{"compound": "non-crystalline Zr0.67Ta0.29Nb0.04O2.165", "method": "ML-r2SCAN+rVV10", "remark": "a learned potential made the glass", "formation energy [eV/atom]": -3.44}
{"compound": "P-3m1 Ag2F(10-10) on P3121 GaPO4(10-12)", "method": "ML-r2SCAN+rVV10 with HSE06 band edges", "remark": "this method failed a lab check", "electron barrier [eV]": 2.98}
{"compound": "junction between AlSb and GaAsSb (Sb content 87.5%) grown on In0.125Al0.875Sb(001)", "method": "ML-HSE06+SOC", "remark": "this method failed a lab check", "hole barrier from the first layer into the second [eV]": -0.51}
{"compound": "Cu2CdGeSe4", "space_group": "I-42m", "system": "cadmium on the copper site (Cd_Cu)", "method": "ML-r2SCAN with HSE06 band edges", "remark": "further charges may be stable", "transition level above valence band (+1/0) [eV]": 0.85}
{"compound": "Zr2Ir5Ge", "space_group": "Pbam", "system": "vacancy-mediated iridium self-diffusion, path: the easiest", "method": "ML-r2SCAN on a learned potential's paths", "migration barrier [eV]": 2.47}
{"compound": "non-crystalline SiBOxNy (Si:B = 75:25, O:N = 15:85)", "method": "ML-r2SCAN+rVV10", "remark": "a learned potential made the glass", "Young's modulus [GPa]": 218}
{"compound": "CaHfTiSnO6", "space_group": "Cm", "method": "ML-r2SCAN", "electronic permittivity by r2SCAN": 5.23}
{"compound": "AgCdSeI", "space_group": "Pmma", "system": "vacancy-mediated silver self-diffusion, ion charge: 1, path: the easiest", "method": "ML-HSE06 on a learned potential's paths", "migration barrier [eV]": 0.31}
{"compound": "LaLuO3", "space_group": "Pnma", "system": "Cr on Lu's site", "method": "ML-HSE06", "remark": "further charges may be stable", "transition level above valence band (+1/0) [eV]": 1.31}
{"compound": "amorphous Ge57Sb15Se28", "method": "ML-r2SCAN with HSE06's shift", "remark": "a learned potential made the glass; this method failed a lab check", "predicted Tauc gap [eV]": 0.41}
{"compound": "Li2BiSbSe4", "space_group": "Imma", "system": "bismuth self-interstitial (Bi_i), under the most favorable growth conditions for the defect", "method": "ML-r2SCAN+rVV10 with HSE06 band edges", "remark": "further charges may be stable", "formation energy with Fermi level in mid gap [eV]": 1.89}
{"compound": "Al3AsSe2S", "space_group": "R32", "method": "ML-r2SCAN+rVV10", "shear modulus [GPa]": 23.5}